Approximate values: calculated results with some random noise added.

We consider the magnesium-lithium pair (Mg_Zn–Li_Zn) in wurtzite ZnO (remark: Li_Zn probably holds its hole too weakly here), for which the approximate HSE06 hybrid DFT complex binding energy (E_F at the CBM, isolated defects minus complex) is about 0.0 eV.
For the complex binding energy (neutral defects, isolated defects minus complex) for the tin-silicon pair (Sn_In–Si_In) in cubic InP (F4̄3m), the approximate HSE06 hybrid DFT value is about -0.7 eV.
As for ZrO₂ with a Co₃Nb metal gate (remark: a learned potential made the glass), the work per unit area to separate the interface without relaxation with approximate r2SCAN meta-GGA comes out at about 3.33 J/m^2.
The entry for the vacancy-oxygen pair (V_N–O_N) in wurtzite GaN (P6₃mc) records the approximate HSE06 hybrid DFT complex binding energy (neutral defects, isolated defects minus complex) as 0.72 eV.
Note that the approximate r2SCAN+rVV10 with HSE06 band edges Schottky barrier height for holes for rocksaline MgMoN₂ (0001) covered by cubic LaMg (111) (remark: this method failed a lab check: a barrier's change between two metals on one substrate) is about 0.38 eV.
Result for B on Si's site next to interstitial K in α-quartz SiO2 (P3221), approximate HSE06 hybrid DFT level, complex binding energy (neutral defects, isolated defects minus complex): about 6.75 eV.
In approximate HSE06 hybrid DFT, the E_CBM - E(-/0) associated with N on O's site in alpha-quartz SiO2 (P3221) is 4.4 eV.
[approximate r2SCAN meta-GGA] The minimum energy found with respect to the nearest pair for charge -2 and defect–defect distance 4.63 Å for the nitrogen-lanthanum pair (N_O–La_Zr) in monoclinic ZrO₂ (P2₁/c) is about -0.3 eV.
Next is Inᵢ migration in monoclinic HfO₂ (P2₁/c, singly positive), where approximate r2SCAN meta-GGA puts the (1 0 0) in-plane migration barrier at about 2.0 eV.
Approximate r2SCAN (Ansatz, relaxing) | the Cu Σ19(331) GB with S substituting for Cu at the open site in the 2× supercell | segregation energy normalised per defect | -0.59 eV
The approximate r2SCAN with HSE06 band edges result for the Schottky barrier height for holes of Al₂O₃ with a crystalline WN metal gate, with 2 interfacial O atoms per nm² (remark: a learned potential made the glass; doubtful) is 3.8 eV.
Next is the hydrogen-titanium pair (Hᵢ–Ti_Al) in wurtzite AlN (P6₃mc), where approximate PBE0 puts the complex binding energy (Ti_Al⁻ + Hᵢ⁻ ⇌ (Ti_Al–Hᵢ)²⁻, isolated defects minus complex) at 0.14 eV.
With exchange and correlation described by approximate r2SCAN meta-GGA, the segregation energy relative to bulk silicon for an interfacial P_Ge or P_Si defect in the Si₀.₅Ge₀.₅/Si(001) heterostructure (impurity sheet density 1.69×10¹⁴ cm⁻²) (remark: the alloy is an ordered stand-in) is -0.06 eV.
Based on approximate HSE06 with spin–orbit coupling, the E_c(Zn₀.₉₃₇₅Mg₀.₀₆₂₅Se) - E_c(Zn₀.₁₈₇₅Mg₀.₈₁₂₅S₀.₈₇₅Se₀.₁₂₅) for the Zn₀.₁₈₇₅Mg₀.₈₁₂₅S₀.₈₇₅Se₀.₁₂₅/Zn₀.₉₃₇₅Mg₀.₀₆₂₅Se heterojunction on a (001) GaAs substrate is estimated at -0.24 eV.
Our approximate PBE0 estimate of the complex binding energy (C_B⁺ + V_B⁰ ⇌ (C_B–V_B)⁺, isolated defects minus complex) for the vacancy-carbon pair (V_B–C_B) in cubic BN is about 0.18 eV.
For reference, the approximate r2SCAN meta-GGA migration barrier along [0 0 1] for vacancy-assisted diffusion of substitutional carbon on oxygen sites in rutile SnO₂ (P4₂/mnm, net charge 0, unpaired electrons: 2) (remark: At the lowest form or the saddle a carrier is only weakly bound, and spreads over much of the supercell) is 2.39 eV.
Going by approximate PBE0, the E(2-/-) - E_VBM for the hafnium vacancy (V_Hf) in Hf1 O4 Zr1 (Pc, alloy in an ordered configuration) (remark: the host may rearrange around v_Hf(-1); v_Hf can rearrange into a lower defect) should be 2.16 eV.
Modelling C on Ga's site next to Cd on Ga's site in wurtzite GaN (P63mc) with approximate HSE06 hybrid DFT, one finds that the complex binding energy (neutral defects, isolated defects minus complex) is about 4.02 eV.
